Rough figures, taken from calculations and perturbed at random.

Density functional theory with approximate HSE puts the binding energy (positive if they attract) (C_Si(0) + Fe_i(+1) → C_Si–Fe_i(+1)) for the Fe–C complex (Fe_i–C_Si) in diamond cubic elemental silicon at about 0.19 eV.
In the approximate HSE description of the H–Sn complex (H_i–Sn_In) in bixbyite diindium trioxide, the binding energy (positive if they attract) (Fermi level at the host's own trapped hole's level) is about -0.4 eV.
Question: For Cd on In's site next to a vacancy of In in zinc-blende InP (F-43m) (remark: Cd_In–v_In(0) can rearrange into a lower defect; the host may rearrange around Cd_In–v_In(0); Cd_In–v_In can rearrange into a lower defect; v_In(0) can rearrange into a lower defect; the host may rearrange around v_In(0); v_In can rearrange into a lower defect), what is the binding energy (positive if they attract) (Fermi level at the valence band's top) in approximate HSE? Answer: about 2.61 eV.
If approximate HSE is used for the H–vacancy complex (H_i–V_Y) in cubic yttrium sesquioxide (remark: the host may rearrange around v_Y–H_i(+2); the host may rearrange around v_Y(+2); a lower state of v_Y(+2) may be missing), the resulting binding energy (positive if they attract) (Fermi level at the host's own trapped hole's level) is 0.4 eV.
[approximate r²SCAN] The binding energy (positive if they attract) (C_O(+3) + Mg_Ga(-1) → C_O–Mg_Ga(+2)) for the Mg–C complex (Mg_Ga–C_O) in beta-gallium sesquioxide (C2/m) is 0.8 eV.
For the binding energy (positive if they attract) (As_N(0) + Be_Ga(0) → As_N–Be_Ga(0)) of As on N's site next to Be on Ga's site in wurtzite GaN (P63mc) (remark: As_N–Be_Ga can rearrange into a lower defect), approximate r²SCAN yields 1.69 eV.
The approximate HSE functional places the binding energy (positive if they attract) (Fermi level at the conduction band's bottom) for the O–Hf complex (O_i–Hf_Ga) in monoclinic gallium sesquioxide at 2.03 eV.
Turning to the vacancy–Sn complex (V_P–Sn_In) in cubic indium monophosphide (F-43m), the approximate HSE binding energy (positive if they attract) (Fermi level at the valence band's top) amounts to about -0.35 eV.
The approximate r²SCAN result for the binding energy (positive if they attract) (N_C(+1) + v_Si(-1) → N_C–v_Si(0)) of N on C's site next to a vacancy of Si in 3C-SiC (F-43m) (remark: v_Si can rearrange into a lower defect) is about 1.74 eV.
Method: approximate HSE; property: binding energy (positive if they attract) (Mg_Ti(-2) + Sc_Ti(-1) → Mg_Ti–Sc_Ti(-3)); structure: the Sc–Mg complex (Sc_Ti–Mg_Ti) in tetragonal strontium titanium trioxide (I4/mcm) (remark: sensitive to the host's soft mode; the perfect host can distort, which the reference lacks); value: -0.64 eV.
For reference, the approximate HSE binding energy (positive if they attract) (Al_Sc(-1) + Al_Sc(0) → Al_Sc–Al_Sc(-1)) for Al on Sc's site next to Al on Sc's site in cubic Sc2O3 (Ia-3) is -0.18 eV.
Estimated binding energy (positive if they attract) (N_O(+4) + Zn_Sn(-1) → N_O–Zn_Sn(+3)) for N on O's site next to Zn on Sn's site in rutile SnO2 (P42/mnm) (remark: N_O(+4) may not be converged; the host may rearrange around N_O(+4)) (approximate PBE0): about 6.17 eV.
With the approximate r²SCAN functional, the binding energy (positive if they attract) (Ga_Sb(-2) + v_Sb(+1) → Ga_Sb–v_Sb(-1)) for the vacancy–Ga complex (V_Sb–Ga_Sb) in zinc-blende gallium(III) antimonide (remark: Ga_Sb–v_Sb can rearrange into a lower defect; v_Sb can rearrange into a lower defect) works out to about 0.52 eV.
Our approximate HSE estimate of the binding energy (positive if they attract) (P_Se(0) + P_Se(0) → P_Se–P_Se(0)) for P on Se's site next to P on Se's site in 2H-WSe2 (P63/mmc) (remark: P_Se–P_Se(0) has its parts in two layers) is about 0.08 eV.
The value we adopt for the approximate HSE binding energy (positive if they attract) (N_O(+1) + F_i(-1) → N_O–F_i(0)) of the F–N complex (F_i–N_O) in monoclinic zirconium(IV) oxide (P2_1/c) (remark: N_O–F_i(0) can rearrange into a lower defect; N_O–F_i can rearrange into a lower defect; F_i can rearrange into a lower defect) is about 1.48 eV.
Density functional theory with approximate HSE puts the binding energy (positive if they attract) (Al_Ga(0) + Be_Ga(-1) → Al_Ga–Be_Ga(-1)) for the Be–Al complex (Be_Ga–Al_Ga) in wurtzite gallium mononitride (P6_3mc) at 0.3 eV.
Note on the Ge–Ca complex (Ge_Zr–Ca_Zr) in monoclinic zirconium(IV) oxide (remark: the host may rearrange around Ca_Zr–Ge_Zr(0); the host may rearrange around Ca_Zr(0)): binding energy (positive if they attract) (Ca_Zr(0) + Ge_Zr(0) → Ca_Zr–Ge_Zr(0)) with approximate HSE is about 0.85 eV.
For the Mg–Lu complex (Mg_Hf–Lu_Hf) in monoclinic hafnium(IV) oxide (P2_1/c), the binding energy (positive if they attract) (Lu_Hf(-1) + Mg_Hf(-2) → Lu_Hf–Mg_Hf(-3)) expected from approximate r²SCAN is 0.07 eV.
